# A fitted model's guesses for materials that may not exist (not calculations)

With ML-r2SCAN, we obtain for Ag2HF3 in P-1 (temp. 300 K) an isotopically pure lattice thermal conductivity of 0.97 W m⁻¹ K⁻¹.

With ML-r2SCAN+rVV10 with HSE06 band edges, we obtain for α-cristobalite-structured SiO2(001) with a Ti(0001) overlayer a Φ_Bn of 2.71 eV.

Calculations on Al2MoN in P4/nmm with ML-r2SCAN yield a shear modulus of 105 GPa.

With ML-HSE06 with spin–orbit coupling, we obtain for the InxGa1−xSb (x = 0.4375)/HgxZn1−xTe (x = 0.1875) heterojunction grown on ZnTe(001) (remark: this method failed a lab check) a valence-band offset (In0.4375Ga0.5625Sb minus Hg0.1875Zn0.8125Te) of 0.68 eV.

With ML-r2SCAN+rVV10, we obtain for a-S0.32Ge0.3Se0.3Si0.08 (remark: a learned potential made the glass) a Young modulus of 19.8 GPa.

With ML-r2SCAN, we obtain for the amorphous SiO2/HfO2 interface modified by an oxide layer of 75 at.% Al and 25 at.% Ga on a cation basis (remark: a learned potential made the glass; this method failed a lab check; the HfO2 is largely crystalline) a threshold-voltage change (ΔV_TH) of 0.195 V.

With ML-r2SCAN, we obtain for Ti8C3OSb3 in R-3m an estimated E_gap of 0.00 eV.

With ML-r2SCAN, we obtain for the (001) surface plane of Ir4Pt5 in I4/mmm a workfunction of 5.47 eV.